Neither calculated nor measured, every value below is a machine-learned model's estimate of what the named method would find. Some random noise has been added.

With the ML-HSE functional, the binding energy (neutral pair from neutral constituents, positive if bound) for interstitial C next to interstitial F in ceria (CeO2) (Fm-3m) works out to about 1.7 eV.
Our ML-HSE estimate of the association energy (neutral defects, > 0 is attractive) for Ag on B's site next to interstitial O in BN (F-43m) is 1.3 eV.
The ML-HSE result for the binding energy (positive if they attract) (between neutral defects) of interstitial Cu next to interstitial S in zinc-blende ZnS (F-43m) is about 2.16 eV.
Within ML-HSE, the complex binding energy (energy cost of separating the pair) for neutral defects for a sulfur substitutional on oxygen next to a gold substitutional on silicon (S(O)–Au(Si)) in sinoite (disilicon dinitride oxide) comes to about 1.7 eV.
